Machine-learning estimates, not calculations

compound & space group & system & theory & result \\
\hline
monoclinic ordered Hf0.5Zr0.5O2 & #7 & vacancy–Li complex (Vac_Hf–Li_i), alloy with ordered site occupancy & estimated hybrid DFT (HSE06) & pair binding energy (positive if bound) for Vac_Hf^1- + Li_i^1+ ⇌ (Vac_Hf-Li_i)^0 1.94 eV \\
4H-SiC & - & N–Se complex (N_C–Se_Si) & surrogate hybrid DFT (HSE06) & pair binding energy (positive if bound) for N_C^1+ + Se_Si^0 ⇌ (N_C-Se_Si)^1+ 1.19 eV \\